Estimates from a network trained on simulations (not calculations)

1. hafnium platinum silicide (HfPtSi2) [Cmcm]: ML-DFT (r2SCAN) mean interband ε″ (800–2500 nm) 37.9